Surrogate-model predictions

crystal  space group  case  theory  result
polar orthorhombic HfO2  Pca21  Cu interstitial next to a vanadium interstitial  estimated DFT-HSE06  association energy for Cu(i)^{3+} + vanadium(i)^{3+} → (Cu(i)-vanadium(i))^{6+} (positive means attraction) -1.06 eV
theta-Al2O3  -  P–Te complex (PAl–TeO)  surrogate DFT-HSE06  association energy for neutral pair from neutral constituents (positive means attraction) 1.19 eV
GaN  -  Ca–Fe complex (Ca(Ga)–Fe(i))  estimated DFT-HSE06  association energy for Ca(Ga)^{1-} + Fe(i)^{2+} → (Ca(Ga)-Fe(i))^{1+} (positive means attraction) 1.47 eV
monoclinic ZrO2  P21/c  Ca on Zr's site next to interstitial C  ML-predicted DFT-HSE06  association energy for neutral pair from neutral constituents (positive means attraction) 4.67 eV
beta-Ga2O3  C2/m  Si–Mn complex (Si(Ga)–Mn(i))  surrogate DFT-HSE06  association energy for Fermi level in the middle of the gap (positive means attraction) -0.79 eV
monoclinic ordered Hf0.5Zr0.5O2  Pc  Cd–vacancy complex (CdZr–VHf), ordered alloy phase  ML-predicted DFT-HSE06  association energy for Cd(Zr)^{2-} + Vac(Hf)^{1-} → (Cd(Zr)-Vac(Hf))^{3-} (positive means attraction) 0.23 eV